Surrogate-model predictions

ML-estimated HSE06 run on 4H-SiC, Fe on C's site next to interstitial H finished: binding energy (positive if they attract) (Fe_C(-1) + H_i(-1) → Fe_C–H_i(-2)) = 0.31 eV